Q: What does ML-r2SCANh give for Cu2GaSbO6 [P-1]?
A: The electronic part of the relative permittivity (ε$_{el}$) is 4.28.

Task: estimate the ML-r2SCAN result for triclinic Rb$_2$Ce$_4$PuGeS$_{13}$ [P1].
Answer: r2SCAN electronic dielectric constant 7.17

Task: estimate the ML-HSEsol result for orthorhombic MgCoFeO$_4$ [Ama2].
Answer: electronic part of the relative permittivity (ε$_{el}$) 4.82

Task: estimate the ML-HSE06 result for orthorhombic Ca$_2$MgP$_2$ [Cmc2$_1$].
Answer: electronic part of the relative permittivity (ε$_{el}$) 6.91